A fitted model's guesses for real and hypothetical materials:

Q: What does ML-r2SCAN give for a (100)-oriented surface of monoclinic Fe7Sb3 (C2/m)?
A: The surface energy is 0.63 J/m2.

Q: What does ML-r2SCAN+rVV10 give for a (010)-oriented surface of monoclinic Nb3AsSe3 (Pm)?
A: The surface energy is 1.20 J/m2.

Q: What does ML-r2SCAN give for a (107)-oriented surface of tetragonal La2Ir4CuAs3 (I41/amd)?
A: The surface energy is 1.17 J/m2.

Q: What does ML-r2SCAN give for the (10-10) surface of ScIn3Al4B16 (P-31m)?
A: The surface energy is 1.63 J/m2.

Task: estimate the ML-r2SCAN result for a (10-11)-oriented surface of hexagonal Sr2La4Tm3Cd3Rh6 (P63/mmc).
Answer: surface energy 0.93 J/m2

Task: estimate the ML-r2SCAN result for the (10-11) surface of CsSb3O8 (P-3).
Answer: surface energy 0.82 J/m2

Q: What does ML-r2SCAN+rVV10 give for a (001)-oriented surface of orthorhombic MgAs2Se4 (Cmc21)?
A: The surface energy is 0.21 J/m2.

Q: What does ML-r2SCAN+rVV10 give for the (010) surface of HfSiS (Fmm2)?
A: The surface energy is 0.66 J/m2.